{"compound": "orthorhombic CuPtZrHf", "space_group": "Amm2, #38", "method": "ML-DFT (r2SCAN)", "predicted band-gap energy [eV]": 0.00}
{"compound": "orthorhombic ScTl2KCl6", "space_group": "Pmm2, #25", "method": "ML-r2SCAN+rVV10", "predicted band-gap energy [eV]": 3.84}